Estimated by a model fitted to DFT

| Crystal | Theory | Remark | Result |
|---|---|---|---|
| NaCl-type InTe(111) covered by cubic LaZn(110) | surrogate r²SCAN+rVV10 | - | separation work 1.88 J m-2 |
| B1 HoAs(100) covered by cubic ZrIr3(110) | surrogate r²SCAN+rVV10 | - | separation work 3.1 J m-2 |
| β-DyH2(110) covered by cubic TbHg(111) | surrogate r²SCAN+rVV10 | - | separation work 1.59 J m-2 |
| orthorhombic AgCuS(110) covered by cubic BaSnO3(110) | surrogate r²SCAN+rVV10 | - | separation work 0.78 J m-2 |
| TiO2(101) [I41/amd] covered by M-LiTa3O8(110) | surrogate r²SCAN+rVV10 | - | separation work 0.43 J m-2 |
| Pm-3m TbMg(100) on Pnnm NiSb2(010) | surrogate r²SCAN+rVV10 | - | separation work 2.76 J m-2 |
| P4/nmm LaOCl(001) on C2/c BiVO4(010) | surrogate r²SCAN+rVV10 | - | separation work 0.29 J m-2 |
| Fm-3m NdTe(100) on Fm-3m Al(100) | surrogate r²SCAN+rVV10 | - | separation work 1.23 J m-2 |
| P42/mnm TaO2(110) on I4/mcm Ta2Ni(110) | surrogate r²SCAN+rVV10 | - | separation work 3.29 J m-2 |
| CsCl-type YbPd(110) covered by tetragonal Ta2B(001) | surrogate r²SCAN+rVV10 | - | separation work 2.95 J m-2 |
| R-3m HgIn(11-20) on I4/mmm In(110) | surrogate r²SCAN+rVV10 | - | separation work 1.02 J m-2 |
| I4122 CdAs2(100) on Pnnm CaCl2(110) | surrogate r²SCAN+rVV10 | - | separation work 0.34 J m-2 |
| Pm-3m TiTc(111) on Fm-3m SrSe(100) | surrogate r²SCAN+rVV10 | this method failed a lab check: work of separation | separation work 1.24 J m-2 |
| cubic V3Ge(110) covered by cubic Ir(100) | surrogate r²SCAN+rVV10 | - | separation work 6.88 J m-2 |
| cubic Ge(110) covered by L12 Ni3Si(110) | surrogate r²SCAN+rVV10 | this method failed a lab check: work of separation | separation work 3.59 J m-2 |
| cubic NbC(100) covered by bcc Cs(100) | surrogate r²SCAN+rVV10 | - | separation work 0.56 J m-2 |
| TiAl3-type NbGa3(101) covered by orthorhombic PtSi(011) | surrogate r²SCAN+rVV10 | - | separation work 2.49 J m-2 |
| K(110)/C54-type TiSi2(001) interface | surrogate r²SCAN+rVV10 | this method has passed no lab check, and failed one on pairs that react | ideal work of separation (W_sep) 0.79 J m-2 |
| P4/nmm BiOF(001) on F-43m AlAs(100) | surrogate r²SCAN+rVV10 | - | separation work 0.79 J m-2 |
| cubic CoSi(110) covered by rutile-type IrO2(100) | surrogate r²SCAN+rVV10 | - | separation work 3.66 J m-2 |
| tetragonal TaAs(001) covered by cubic Pd13Te3(100) | surrogate r²SCAN+rVV10 | - | separation work 4.11 J m-2 |
| cubic TiNiSn(100) covered by face-centered cubic Al(111) | surrogate r²SCAN+rVV10 | this method failed a lab check: work of separation | separation work 2.56 J m-2 |
| Fm-3m NbC(100) on P-3m1 Ta2C(0001) | surrogate r²SCAN+rVV10 | - | separation work 4.29 J m-2 |
| cubic LaMg2(110) covered by tetragonal Ta2Ni(110) | surrogate r²SCAN+rVV10 | - | separation work 3.18 J m-2 |
| tetragonal TaO2(110) covered by tetragonal TiGa3(112) | surrogate r²SCAN+rVV10 | - | separation work 1.5 J m-2 |
| Co(0001)/C54-type TiSi2(111) interface | surrogate r²SCAN+rVV10 | this method has passed no lab check, and failed one on pairs that react | ideal work of separation (W_sep) 3.47 J m-2 |
| tetragonal Ti5Se4(110) covered by cubic SrMg(110) | surrogate r²SCAN+rVV10 | - | separation work 1.19 J m-2 |
| tetragonal BaTiO3(110) covered by cubic TiIr3(100) | surrogate r²SCAN+rVV10 | this method failed a lab check: work of separation | separation work 2 J m-2 |
| cubic Si(100) covered by trigonal CaMg2Bi2(10-11) | surrogate r²SCAN+rVV10 | - | separation work 0.89 J m-2 |
| P42/mnm RuO2(101) on Cmcm TlI(010) | surrogate r²SCAN+rVV10 | this method failed a lab check: work of separation | separation work 0.56 J m-2 |
| Pm-3m HoTl(100) on Fd-3m Ca2Ta2O7(100) | surrogate r²SCAN+rVV10 | this method failed a lab check: work of separation | separation work 2.58 J m-2 |
| rhombohedral PtTe(0001) covered by rhombohedral Bi(0001) | surrogate r²SCAN+rVV10 | - | separation work 0.48 J m-2 |